ML-r2SCANh predicts that TiIn6HgCu16B8S32 (P-4) has a ΔEf of -0.55 eV per atom.

ML-DFT-r2SCAN gives La3GaC3 (Cmcm) a ΔEf of -0.27 eV per atom.